These calculated values have been blurred a little, so none is exact.

When substitutional selenium on the phosphorus site next to substitutional sulfur on the phosphorus site in zinc-blende indium phosphide (F-43m, cubic) is treated with approximate hybrid DFT (HSE06), the binding energy (positive if they attract) (between neutral defects) is 0.06 eV.
For the binding energy (positive if they attract) (between neutral defects) for a missing silicon atom next to antisite oxygen on the nitrogen sublattice in sinoite (disilicon dinitride oxide) (remark: O_N–v_Si can rearrange into a lower defect; v_Si can rearrange into a lower defect), the approximate hybrid DFT (HSE06) value is 4.90 eV.
With the approximate hybrid DFT (HSE06) functional, the binding energy (positive if they attract) (between neutral defects) for La on Ca's site next to a vacancy of Ca in CaF2 (Fm-3m) (remark: the host may rearrange around v_Ca(0)) works out to about 7.98 eV.
Approximate hybrid DFT (HSE06) puts the binding energy (positive if they attract) (between neutral defects) for substitutional chlorine on the sulfur site next to substitutional chlorine on the sulfur site in zinc-blende ZnS (remark: the host may rearrange around Cl_S–Cl_S(0)) at 0.86 eV.
The entry for substitutional magnesium on the gallium site next to substitutional cadmium on the gallium site in zinc-blende gallium phosphide (F-43m, cubic) records the approximate hybrid DFT (HSE06) binding energy (positive if they attract) (between neutral defects) as -0.29 eV.
We consider lithium in an interstitial position next to substitutional silicon on the arsenic site in zinc-blende gallium arsenide, for which the approximate hybrid DFT (HSE06) binding energy (positive if they attract) (between neutral defects) is about 2.09 eV.
Within approximate hybrid DFT (HSE06), the binding energy (positive if they attract) (between neutral defects) for hydrogen in an interstitial position next to substitutional lanthanum on the aluminum site in corundum (alumina) comes to about -0.04 eV.
If you need the binding energy (positive if they attract) (between neutral defects) for Al on Ga's site next to Ge on Ga's site in wurtzite GaN (P63mc), approximate hybrid DFT (HSE06) gives about 0.1 eV.
In this work, the binding energy (positive if they attract) (between neutral defects) for Al on Hf's site next to Ti on Hf's site in HfZrO4 (Pc, an ordered alloy) (remark: Al_Hf–Ti_Hf can rearrange into a lower defect) at the approximate hybrid DFT (HSE06) level is about 0.64 eV.
The predicted binding energy (positive if they attract) (between neutral defects) for substitutional magnesium on the gallium site next to substitutional boron on the gallium site in hexagonal gallium nitride, using approximate hybrid DFT (HSE06), is 0.3 eV.
Note on substitutional titanium on the hafnium site next to substitutional aluminum on the hafnium site in monoclinic hafnium oxide (P2_1/c, monoclinic): binding energy (positive if they attract) (between neutral defects) with approximate hybrid DFT (HSE06) is about 0.1 eV.
Checked the approximate hybrid DFT (HSE06) binding energy (positive if they attract) (between neutral defects) for hydrogen in an interstitial position next to hydrogen in an interstitial position in 3C-silicon carbide and got 2.88 eV.
In the approximate hybrid DFT (HSE06) description of substitutional yttrium on the zirconium site next to substitutional aluminum on the hafnium site in ordered Hf0.5Zr0.5O2 (Pc, monoclinic, ordered alloy phase) (remark: the host may rearrange around Al_Hf–Y_Zr(0)), the binding energy (positive if they attract) (between neutral defects) is 1.7 eV.
The binding energy (positive if they attract) (between neutral defects) obtained with approximate hybrid DFT (HSE06) for Al on Ga's site next to O on N's site in wurtzite GaN (P63mc) is 0.21 eV.
